Estimates, from a fitted model

Columns: ML-estimated band gap [electron volts]; ML-estimated volume per atom V₀ [Å³ per atom]; ML-estimated Debye temperature [K]; ML-estimated formation enthalpy [eV/atom]
Ca0.85Zn0.15Cu2O3 = 1.1, 11.9, 345, -1.50
Bi6.85Sb0.15O5F11 = 4.1, 14.9, 234, -2.08
AgIn(ClO3)4 = 3.7, 15.4, 217, -0.26
Ba2B4Na2O9 = 5.0, 13.0, 340, -2.81
KH2(ICl3)3 = 2.5, 28, 129, -0.53
AgY0.93Ga0.07Te2 = 1.2, 29, 191, -1.00
CsYAg4W7O22 = 2.6, 13.8, 290, -2.01
Li2NbAgTe4 = 1.4, 31, 130, -0.58